Estimates, from a fitted model

For each compound: ML-estimated enthalpy of formation from the elements [eV/atom]; ML-estimated average atomic volume [Å³]
PaF5 -3.88 15.37
Li$_2$H$_2$UO$_5$ -2.31 11.45
PuS2 -1.86 20.7
Po$_3$B$_2$Cl$_2$F$_{18}$ -2.22 16.43
AcZnCl$_5$ -2.28 27.0
Pt$_{0.485}$U$_{0.485}$S$_2$ -1.00 20.7
AsPu16 -0.30 21.6
U$_{0.18}$Ti$_{2.82}$O$_6$ -3.29 10.93
Rb$_2$PoBr$_6$ -1.23 35.8
Np$_2$S$_5$ -1.55 20.9
Pr2UO6 -3.67 14.70
UCd$_3$ (Pm$\bar{3}$m) -0.06 23.1
Ca2PaCl9 -2.37 29.3
USiO$_5$ -3.17 14.57
americium(III) iodide -1.48 38.4
CaPoPd$_5$ -0.51 17.87
Sn$_3$U$_5$ -0.29 26.3
Np$_{0.6}$Bi$_{0.4}$O$_2$ -2.75 14.40
U$_3$SeO$_8$ -3.10 16.20
ThSi$_2$O$_6$ -3.50 13.16
Pa$_7$BiS$_{19}$ -1.65 23.1
Y$_{0.5}$Th$_{0.5}$C$_{0.99}$ -0.56 18.33
Pu$_2$Os$_3$ -0.19 18.26
ThPdO$_4$ -2.34 13.08